Machine-learning estimates, not calculations

With surrogate HSE06, we obtain for the first-neighbour pair formed by the Re_W substitutional defect and the Si-on-Se substitution in bulk 2H-WSe2 a binding energy in the neutral charge state of 1.31 eV.

With ML-HSE06, we obtain for a nearest-neighbor pair of Zr at a Hf site and Se in place of one O atom in monoclinic HfO2 [P21/c] (remark: shallow levels aren't counted) a transition level above valence band (+4/+2) of 1.15 eV.

With ML-HSE, we obtain for Ga on Zr's site next to interstitial vanadium (V, which isn't a vacancy) in monoclinic ZrO2 [P21/c] (remark: shallow levels aren't counted) a transition level above valence band (0/-1) of 4.33 eV.

With ML-predicted HSE06, we obtain for a complex of the B vacancy and a F_i interstitial in h-BN a binding energy (positive if they attract) (between neutral defects) of 4.67 eV.